Surrogate-model predictions

Compound, Space group, System, Theory, Result
wurtzite ZnO, -, S on the O site beside K at a Zn site, ML-estimated HSE06, pair binding energy (K_Zn(-1) + S_O(0) → K_Zn–S_O(-1)) -0.1 eV
diamond-cubic Ge, Fd-3m, lithium at a germanium site beside an In_Ge substitution, ML-HSE06, binding energy (positive if they attract) (In_Ge(-1) + Li_Ge(-1) → In_Ge–Li_Ge(-2)) 0.49 eV
2H-AlN, -, one Re atom in place of a host Al atom adjacent to interstitial Na, ML-predicted HSE06, stabilization energy of the pair in Re_Al(-1) + Na_i(+1) → Re_Al–Na_i(0) 1.12 eV
wurtzite GaN, P63mc, "extra, interstitial Cl atom paired with a Li atom at an interstitial site", ML-predicted HSE06, binding energy of the +2 complex -0.06 eV
4H-SiC, -, Cl_C-Ni_i complex, estimated HSE06, complex binding energy for total charge 0 1.09 eV
diamond cubic Si, Fd-3m, "extra, interstitial sodium atom beside substitutional phosphorus on the silicon sublattice", ML-HSE06, binding energy (positive if they attract) (between neutral defects) 0.07 eV
orthorhombic Si2N2O, -, Y_Si-V_Si complex, surrogate HSE06, binding energy for E_F pinned at the valence band's top 2.11 eV
HfZrO4, Pc, "Si on Zr's site next to interstitial O, an ordered alloy", ML-HSE06, stabilization energy of the pair in Si_Zr(0) + O_i(0) → Si_Zr–O_i(0) 0.89 eV
corundum (Al2O3), -, single Be atom replacing Al directly beside interstitial H, ML-predicted HSE06, E_B (neutral) 6.12 eV
hexagonal BN, -, C_B-Mn_i complex, ML-estimated HSE06, binding energy (positive if they attract) (C_B(0) + Mn_i(0) → C_B–Mn_i(0)) 1.79 eV
ZB InP, -, first-neighbour pair formed by the S_P substitutional defect and a single Ga atom replacing P, estimated HSE06, binding energy evaluated at mid-gap 0.26 eV
anatase TiO2, -, I on the O sublattice and a single Na atom replacing Ti on neighbouring sites, ML-HSE06, association energy for I_O(+1) + Na_Ti(-1) → I_O–Na_Ti(0) 1.37 eV
α-quartz SiO2, -, one I atom in place of a host O atom with I on the O sublattice as its nearest neighbour, ML-HSE06, association energy for I_O(+1) + I_O(+1) → I_O–I_O(+2) -0.42 eV
m-ZrO2, -, C atom occupying a Zr site next to Nb substituting for Zr, ML-HSE06, stabilization energy of the pair in C_Zr(-2) + Nb_Zr(-1) → C_Zr–Nb_Zr(-3) 0.33 eV
zinc-blende CdTe, F-43m, nearest-neighbor pair of a Mg_Cd substitution and As on the Te site, ML-estimated HSE06, binding energy when E_F lies at the valence band's top 0.27 eV
zinc-blende ZnSe, -, interstitial Ni atom and Li occupying one Zn site side by side, ML-predicted HSE06, binding energy (positive if they attract) (Li_Zn(-1) + Ni_i(+1) → Li_Zn–Ni_i(0)) 0.69 eV
2H-MoS2, P63/mmc, Y atom occupying a Mo site paired with a vacancy on the Mo site, surrogate HSE06, binding energy (positive if they attract) (Y_Mo(-1) + v_Mo(-1) → Y_Mo–v_Mo(-2)) 1.12 eV
zinc-blende GaAs, -, complex of Ge replacing a Ga atom and Zn replacing a Ga atom, ML-HSE06, charge-neutral pair binding energy 1.64 eV
monoclinic Ga2O3, -, S on O's site next to interstitial O, estimated HSE06, equilibrium binding energy at mid-gap 1.07 eV
bixbyite In2O3, -, Li interstitial as a nearest neighbour of Ti occupying one In site, ML-predicted HSE06, fixed-charge binding energy for Ti_In(+1) + Li_i(+1) → Ti_In–Li_i(+2) -0.24 eV
2H-WSe2, -, Cu_W-In_W pair, ML-predicted HSE06, binding energy (Fermi level at mid-gap) 0.14 eV
diamond (C), -, pair made of O at a substitutional site and vanadium at a substitutional site, ML-predicted HSE06 hybrid DFT, E_b (isolated defects minus complex) for O_C⁻¹ + vanadium_C⁻¹ → (O_C-vanadium_C)⁻² 4.07 eV
"hafnon, HfSiO4", -, complex of one F atom in an interstitial position and In substituting for Si at nearest-neighbour separation, ML-estimated HSE06, binding energy for E_F pinned at mid-gap 0.08 eV
zinc-blende GaP, F-43m, "Ga on P's site next to interstitial vanadium (V, which isn't a vacancy)", ML-predicted hybrid DFT (HSE06), binding energy (positive if they attract) (Fermi level at the valence band's top) 0.61 eV